Learned estimates of DFT results:

According to ML-r2SCAN+rVV10, GeH6N3AlBr4 [R3m] has a vibrational free energy at 200 K of 146 meV atom⁻¹. According to ML-DFT (r2SCAN), SnMnCo2Se2S2 [C2] has a vibrational free energy at 200 K of 7 meV atom⁻¹. At the ML-DFT (r2SCAN) level, NiNb3S6 [R-3m] shows a vibrational free energy at 200 K of 30 meV atom⁻¹. According to ML-DFT (r2SCAN), Ba2Si3O8 [P21] has a vibrational free energy at 200 K of 72 meV atom⁻¹. According to ML-DFT (r2SCAN), SnBeCu2Te4 [I-4] has a vibrational free energy at 200 K of -1 meV atom⁻¹. According to ML-DFT (r2SCAN), MnGe [P213] has a vibrational free energy at 200 K of 9 meV atom⁻¹. According to ML-r2SCAN+rVV10, ZnYKTe3 [Cmcm] has a vibrational free energy at 200 K of -17 meV atom⁻¹. At the ML-r2SCAN+rVV10 level, In4LaRbXe2I8Br4 [P1] shows a vibrational free energy at 200 K of -41 meV atom⁻¹. According to ML-r2SCAN+U, SrCoP2O7 [P-1] has a vibrational free energy at 200 K of 78 meV atom⁻¹. According to ML-r2SCAN+rVV10, Hg4Ga3MgCs3Se11 [I-4] has a vibrational free energy at 200 K of -19 meV atom⁻¹. At the ML-r2SCAN+rVV10 level, Sr5Sb2O2 [P42/mbc] shows a vibrational free energy at 200 K of 0 meV atom⁻¹. At the ML-DFT (r2SCAN) level, UZnMg2O6 [I4/m] shows a vibrational free energy at 200 K of 52 meV atom⁻¹. At the ML-r2SCAN+rVV10 level, SbGa2Se4 [P4/nnc] shows a vibrational free energy at 200 K of -3 meV atom⁻¹. At the ML-DFT (r2SCAN) level, Nb2CuO6 [P2_1/c] shows a vibrational free energy at 200 K of 59 meV atom⁻¹. At the ML-r2SCAN+rVV10 level, FeCs3S3 [P2_1/c] shows a vibrational free energy at 200 K of -13 meV atom⁻¹. According to ML-DFT (r2SCAN), CuNb2TaSr4O13 [Fm-3m] has a vibrational free energy at 200 K of 46 meV atom⁻¹.